Rough figures, taken from calculations and perturbed at random

compound	symmetry	system	method	remark	result
zincblende SeZn	F-43m, No. 216	Zn monovacancy adjacent to a Zn monovacancy	approximate DFT-HSE06	v_Zn–v_Zn can rearrange into a lower defect	binding energy E$_{b}$ (positive = bound) for V$_\text{Zn}$ (q = -2) + V$_\text{Zn}$ (q = -2) → (V$_\text{Zn}$–V$_\text{Zn}$) (q = -4) -2.05 eV
HfO$_{4}$Zr	Pc, No. 7	F on the O site adjacent to Ta on the Hf site, an ordered alloy	approximate DFT-HSE06	-	binding energy E$_{b}$ (positive = bound) for neutral defects 0.28 eV
o-HfO$_{2}$	Pca2$_{1}$, No. 29	La on the Hf site adjacent to Zr on the Hf site	approximate DFT-HSE06	-	binding energy E$_{b}$ (positive = bound) for Fermi energy at mid-gap -0.49 eV
c-Si	-	substitutional Se dopant adjacent to a substitutional Te dopant	approximate DFT-HSE06	-	binding energy E$_{b}$ (positive = bound) for Se$_\text{Si}$ (q = 0) + Te$_\text{Si}$ (q = +1) → (Se$_\text{Si}$–Te$_\text{Si}$) (q = +1) 1.81 eV
4H-SiC	P63mc	As on Si's site next to B on C's site	approximate DFT-HSE06	-	binding energy E$_{b}$ (positive = bound) for neutral defects 3.6 eV
h-BN	-	C on the B site adjacent to O on the N site	approximate DFT-HSE06	-	(+2/+1) CTL above the VBM 1.49 eV
theta-Al$_{2}$O$_{3}$	-	H at an interstitial site adjacent to H at an interstitial site	approximate DFT-HSE06	-	binding energy E$_{b}$ (positive = bound) for H$_\text{i}$ (q = -1) + H$_\text{i}$ (q = -1) → (H$_\text{i}$–H$_\text{i}$) (q = -2) -0.05 eV
diamond-cubic Ge	-	substitutional As dopant adjacent to a substitutional Bi dopant	approximate DFT-HSE06	-	(+2/0) CTL above the VBM 0.07 eV
wurtzite GaN	-	C on the Ga site adjacent to a Ga monovacancy	approximate DFT-HSE06	-	binding energy E$_{b}$ (positive = bound) for C$_\text{Ga}$ (q = +1) + V$_\text{Ga}$ (q = -2) → (C$_\text{Ga}$–V$_\text{Ga}$) (q = -1) 1.87 eV
2H-Se$_{2}$W	-	Nb on the W site adjacent to a Se monovacancy	approximate DFT-HSE06	-	binding energy E$_{b}$ (positive = bound) for Fermi energy at the valence band edge 0.32 eV
wurtzite AlN	-	diffusion of Al-site Ge via Al vacancies, -2 charge state	approximate DFT-r2SCAN	-	E$_{mig}$ within the (0 0 1) plane 2.77 eV
beta-Ga$_{2}$O$_{3}$	-	Al on the Ga site adjacent to an O interstitial	approximate DFT-HSE06	-	(+1/0) CTL above the VBM 1.36 eV